Surrogate-model predictions

{"formula": "cubic iron(100)/mullite-type Bi2Al4O9(001)", "xc": "estimated r2SCAN+rVV10", "remark": "this method failed a lab check: work of separation", "work of interfacial separation [J/m^2]": 0.94}
{"formula": "cubic HfRu(110)/rock-salt neodymium monotelluride (100)", "xc": "estimated r2SCAN+rVV10", "work of interfacial separation [J/m^2]": 2.03}
{"formula": "R3m NiS(11-20) on I41/amd Mo2N(100)", "xc": "estimated r2SCAN+rVV10", "work of interfacial separation [J/m^2]": 2.44}
{"formula": "rhombohedral Bi3Se4(0001)/rock-salt magnesium oxide (100)", "xc": "estimated r2SCAN+rVV10", "remark": "this method failed a lab check: work of separation", "work of interfacial separation [J/m^2]": 0.26}
{"formula": "tetragonal PdHg(101)/CrB-type tantalum monoboride (010)", "xc": "estimated r2SCAN+rVV10", "work of interfacial separation [J/m^2]": 3.61}
{"formula": "cubic iridium(111)/orthorhombic palladium tetrafluoride (100)", "xc": "estimated r2SCAN+rVV10", "remark": "this method failed a lab check: work of separation", "work of interfacial separation [J/m^2]": 3.22}
{"formula": "cubic Ca3BiN(110)/tetragonal Ca4Sb2O(001)", "xc": "estimated r2SCAN+rVV10", "work of interfacial separation [J/m^2]": 0.6}
{"formula": "cubic osmium monosilicide (110)/cubic ruthenium monosilicide (110)", "xc": "estimated r2SCAN+rVV10", "work of interfacial separation [J/m^2]": 5.62}
{"formula": "cubic LuMg(110)/C15 NdMg2(110)", "xc": "estimated r2SCAN+rVV10", "work of interfacial separation [J/m^2]": 1.99}
{"formula": "Fm-3m LaN(100) on Cmcm Gd3NbO7(010)", "xc": "estimated r2SCAN+rVV10", "work of interfacial separation [J/m^2]": 0.85}
{"formula": "hexagonal tantalum disilicide (10-11)/orthorhombic barium iodide (001)", "xc": "estimated r2SCAN+rVV10", "remark": "this method failed a lab check: work of separation", "work of interfacial separation [J/m^2]": 0.51}
{"formula": "fcc actinium(111)/trigonal dititanium oxide (0001)", "xc": "estimated r2SCAN+rVV10", "work of interfacial separation [J/m^2]": 2.66}